Wherever a method is named below, the value is a machine-learned estimate of what it would give, not a calculation or measurement. Some random noise has been added.

Within the ML-estimated HSE06 approximation, the pairing energy for neutral defects (> 0 is attractive) for B on Ga's site next to Ni on In's site in CuAu-I ordered InGaAs2 (P-4m2, an ordered alloy) takes the value about -0.1 eV.
For the relaxed film-substrate work of separation of Mo(110) bonded to anti-anatase-type Mo2N(001) with 7.4 atoms of boron per square nanometre in between (remark: not checked against measurements), ML-estimated r²SCAN yields 3.7 J/m2.
The ML-estimated r²SCAN prediction for the work of separation of a layer of Au(111) on a substrate of C40-type VSi2(0001) with chromium at an areal density of 3.8 nm^-2 sandwiched between them (remark: not checked against measurements) is 2.34 J/m2.
For an extra titanium atom between lattice sites at the boundary between Si(111) and a film of Ca2N (relaxed from COD 2200084) (remark: an idealized interface), the interfacial dopant segregation energy expected from ML-estimated r²SCAN is -0.6 eV.
Note on the manganese interstitial at the junction of LaIr2 and Si(110) (remark: an idealized interface): minimum segregation energy (interface minus semiconductor interior, at the most favourable site) with ML-estimated r²SCAN is -2.9 eV.
ML-estimated HSE06 | a Na–Li defect pair (Na_i–Li_i) in aluminum arsenide | association energy for neutral pair from neutral constituents (positive if bound) | about 0.6 eV
